Output of a DFT surrogate for known or invented materials (not first-principles results).

[ML-r2SCAN] BaIr2La3Rh (#12): formation energy = -0.65 eV/atom
[ML-r²SCAN+rVV10] Hf9Cu3Si3As7 (P63mc): formation energy = -0.87 eV/atom
[ML-HSEsol] Cu8MgIn15Ga8Te32 (P-4): estimated band gap = 0.00 eV
[ML-HSE06] Ag2ZnSnS4 (AZTS) (#7), N_S (remark: further charges may be stable): transition level above valence band (0/-1) = 0.63 eV
[ML-r²SCAN+rVV10 with HSE06 band edges] rhombohedral TlBiS2(10-14)/cubic YNiSb(110) interface: valence offset (film less substrate) = -0.78 eV
[ML-r²SCAN+U and HSE06] As3BiCrO15Y4 (#102): static dielectric constant = 15.3
[ML-r²SCAN+U] Mn2O8PbZr (#41): shear modulus = 89 GPa
[ML-r2SCAN] La3AuGa3 (C2/m): plasma frequency = 1.94 eV
[ML-r²SCAN+rVV10 with HSE06 band edges] ML MoSSe (Se side down) contacted by NbS2 (remark: this method failed a lab check): electron barrier = 1.84 eV
[ML-r2SCAN] Hf2HgN2Sc (#164), neutral V_N, N-rich limit: formation energy = 4.45 eV
[ML-r²SCAN+rVV10] C14H26N4O10(111) slab (#2), from the bulk band edges: ionization potential = 6.17 eV
[an ML model of a learned potential] melt-quenched amorphous Ge–Si–Te (9 at.% Ge, 10 at.% Si and 81 at.% Te): density = 5.15 g/cm³
[ML-r²SCAN+rVV10] Au3S8(10-10) slab (#148): work function = 5.29 eV
[ML-r²SCAN+rVV10] C5H9BCl3CuNO3 (Cc): estimated band gap = 1.40 eV
[ML-r²SCAN+rVV10, averaged at 300 K] As6O25Si5 (#167): mean hole mass = 6.2 mₑ
[ML-r2SCAN] Ac2FeIrO8 (P-1), at 300 K: isotopically pure lattice thermal conductivity = 4.1 W/(m K)
[an ML model of the study of a defect (r²SCAN, against HSE06's band edges)] N5V3 (#63), N_i (remark: further charges may be stable): defect's formation energy in mid-gap, under the growth that favours it = 2.20 eV
[ML-r2SCAN] AlF6Y (#148): hole mass = 10.5 m_e
[ML-r²SCAN+rVV10 with HSE06 band edges] W(110) in contact with MgSiN2(100): electron barrier = 2.79 eV
[ML-r²SCAN+rVV10 with HSE06 band edges] orthorhombic LaYO3(001)/cubic YNiBi(110) interface: valence offset (film less substrate) = -3.56 eV
[ML-r²SCAN+U and HSE06] Ni2O8SrTa2 (#110): static dielectric constant = 33.7
[ML-DD-RSH-CAM] AgInS4Zn2 (#121), V_S (remark: further charges may be stable): transition level above valence band (0/-1) = 2.70 eV
[ML-r²SCAN+rVV10] cubic Mg2Sn(111) on a cubic Cu(111) substrate, coincidence cell 2 (remark: this method failed a lab check): work of separation = 1.66 J/m²
[ML-r2SCAN] bcc wolfram, dilute Sc solute: heat of solution from its element = 0.17 eV
[ML-HSE06 + spin-orbit coupling] In0.375Al0.625As0.25P0.75/GaAs interface on a (110) GaAs substrate (remark: this method failed a lab check): electron barrier from the first layer into the second = -0.09 eV
[ML-r2SCAN] Ga10LaPt4Y (#139): resistivity at 300 K = 27.9 μΩ cm
[ML-r2SCAN] BaCu10Sc (#47): plasma frequency = 4.64 eV
[ML-r2SCAN] HfO5Sc2 (#63) (remark: without LO-TO splitting): highest zone-center phonon = 746 cm-1
[ML-r2SCAN] Cu3S2Se4Zr3(001) slab (#70): surface energy = 0.39 J/m2
[ML-r2SCAN] CsBiBr6 (R-3): formation energy = -0.87 eV/atom
[ML-HSE06] Ba5FeTi4O15 (C2/m): estimated band gap = 1.75 eV
[ML-r²SCAN+rVV10] tetragonal HfH2(101) on a cubic AgI(111)A substrate, coincidence cell 2 (remark: this method failed a lab check): work of separation = 0.89 J/m²